Learned estimates of DFT results for possibly hypothetical materials (not calculations):

ML-r2SCAN predicts that ZrRh2Ga3 [P6/mmm] has an E_form of -0.69 eV per atom.

ML-r²SCAN+rVV10 predicts that a-Ge0.47B0.33In0.13Sn0.07O1.77 (remark: a learned potential made the glass) has a formation energy of -1.95 eV per atom.

ML-r2SCAN gives the (1 1 1) surface of barium magnesium tungstate [Fm-3m] (from the bulk band edges) an ionization energy of 4.16 eV.

ML-HSE06 predicts that the (2 0 1) surface of C8H9BCuF6N4 [P4/nbm] (from the bulk band edges) has an ionization energy of 7.56 eV.